Estimates for ideal, clean interfaces

Within surrogate r2SCAN+rVV10, P63/mmc Hf2S(0001) on P4/nmm Ta2Se(001) is found to have a work of separation W_sep of 1.97 J/m2.
Within surrogate r2SCAN+rVV10, I41/a HfGeO4(112) on I41/amd LuVO4(100) is found to have a work of separation W_sep of 1.72 J/m2.
La(111) on Si-ended W5Si3(110) (W5Si3 structure) was studied in surrogate r2SCAN+rVV10 (remark: this method has passed no lab check, and failed one on pairs that react), where its work of separation W_sep equals 2.72 J/m2.
P-31m Ta2N(10-10) on Pnma NiGe(011) was studied in surrogate r2SCAN+rVV10, where its work of separation W_sep equals 2.89 J/m2.
Bi(0001) on Al-ended Ti2AlC(0001) (211 MAX structure) was studied in surrogate r2SCAN+rVV10 (remark: this method has passed no lab check, and failed one on pairs that react), where its work of separation W_sep equals 0.75 J/m2.
Within surrogate r2SCAN+rVV10, I-42d CuAlS2(101) on Cmcm TlI(010) is found to have a work of separation W_sep of 0.32 J/m2.
the rock salt-structured lithium chloride (110)/osmium(0001) interface was studied in surrogate r2SCAN+rVV10 (remark: this method failed a lab check: a work of adhesion's change between two substrates), where its work of separation W_sep equals 0.66 J/m2.
Within surrogate r2SCAN+rVV10, the anti-CdI2-structured diniobium carbide (0001)/strontium(111) interface (remark: this method has passed no lab check, and failed one on pairs that react) is found to have a work of separation W_sep of 2 J/m2.
the hexagonal lithium arsenide (10-10)/rhombohedral Ca2PI(0001) interface was studied in surrogate r2SCAN+rVV10, where its work of separation W_sep equals 0.31 J/m2.
Within surrogate r2SCAN+rVV10, P63/mcm Hf5Al3N(0001) on P-3m1 Sc2C(0001) is found to have a work of separation W_sep of 2.81 J/m2.
P63/mmc La(0001) on P63/mmc Al5C3N(0001) was studied in surrogate r2SCAN+rVV10 (remark: this method failed a lab check: work of separation), where its work of separation W_sep equals 1.3 J/m2.
the trigonal discandium carbide (0001)/tetragonal tungsten disilicide (110) interface was studied in surrogate r2SCAN+rVV10, where its work of separation W_sep equals 3.46 J/m2.
Within surrogate r2SCAN+rVV10, the cubic zirconium carbide (100)/hexagonal Ti3Se4(10-10) interface is found to have a work of separation W_sep of 1.52 J/m2.
Within surrogate r2SCAN+rVV10, Al(001) on Bi2O3(−101) (bismite structure) (remark: this method failed a lab check: a work of adhesion's change between two substrates) is found to have a work of separation W_sep of 1.11 J/m2.
Within surrogate r2SCAN+rVV10, the tetragonal Ti5Te4(110)/tetragonal Ba2OTe(001) interface (remark: this method failed a lab check: work of separation) is found to have a work of separation W_sep of 0.4 J/m2.
Within surrogate r2SCAN+rVV10, the cubic gold(100)/trigonal magnesium iodide (0001) interface (remark: this method failed a lab check: work of separation) is found to have a work of separation W_sep of 0.36 J/m2.
the cubic holmium monotelluride (100)/orthorhombic diniobium carbide (201) interface was studied in surrogate r2SCAN+rVV10, where its work of separation W_sep equals 2.13 J/m2.
Within surrogate r2SCAN+rVV10, P42/mnm TaO2(100) on P-6m2 NbN(10-10) is found to have a work of separation W_sep of 2.25 J/m2.
Within surrogate r2SCAN+rVV10, Pm-3n Mo3Si(100) on Im-3m Cr(111) is found to have a work of separation W_sep of 4.41 J/m2.
P21/m TaSe3(001) on Fm-3m K2PtCl6(110) was studied in surrogate r2SCAN+rVV10 (remark: this method failed a lab check: work of separation), where its work of separation W_sep equals 0.21 J/m2.
the tetragonal copper cadmium tin sulfide (001)/cubic gallium phosphide (110) interface was studied in surrogate r2SCAN+rVV10, where its work of separation W_sep equals 0.48 J/m2.
Within surrogate r2SCAN+rVV10, the B-ended aluminium diboride-structured aluminum diboride (0001)/lead(001) interface (remark: this method has passed no lab check, and failed one on pairs that react) is found to have a work of separation W_sep of 1.25 J/m2.
the trigonal V6C5(0001)/monoclinic zinc metasilicate (100) interface was studied in surrogate r2SCAN+rVV10 (remark: this method failed a lab check: work of separation), where its work of separation W_sep equals 1.17 J/m2.
the cubic cobalt aluminide (110)/hexagonal InGaO3(0001) interface was studied in surrogate r2SCAN+rVV10 (remark: this method failed a lab check: work of separation), where its work of separation W_sep equals 2.19 J/m2.
the monoclinic Ni3Sn4(001)/hexagonal YCo5(10-10) interface was studied in surrogate r2SCAN+rVV10, where its work of separation W_sep equals 3.1 J/m2.
Within surrogate r2SCAN+rVV10, the orthorhombic V3B4(110)/tetragonal dihafnium silicide (001) interface is found to have a work of separation W_sep of 4.35 J/m2.
Pm-3m CuAu3(111) on Pm-3m LaB6(111) was studied in surrogate r2SCAN+rVV10, where its work of separation W_sep equals 2.04 J/m2.
I4/mmm SrO2(001) on Cc Cu2SiS3(010) was studied in surrogate r2SCAN+rVV10, where its work of separation W_sep equals 0.98 J/m2.
the cubic calcium(110)/hexagonal zirconium monotelluride (10-10) interface was studied in surrogate r2SCAN+rVV10, where its work of separation W_sep equals 1.3 J/m2.
Within surrogate r2SCAN+rVV10, the cubic ZrW2(111)/cubic scandium monoselenide (100) interface is found to have a work of separation W_sep of 2.31 J/m2.
Fd-3m YPt2(110) on P21/m ZrS3(001) was studied in surrogate r2SCAN+rVV10 (remark: this method failed a lab check: work of separation), where its work of separation W_sep equals 1.79 J/m2.
the cubic Nb3Te(110)/hexagonal Ta2AlC(0001) interface was studied in surrogate r2SCAN+rVV10, where its work of separation W_sep equals 4.62 J/m2.